Surrogate-model predictions

Ir2P(110) [Fm-3m]/CuS2(110) [Pa-3] junction by ML-r²SCAN+rVV10 -> work of separation 2.35 J/m²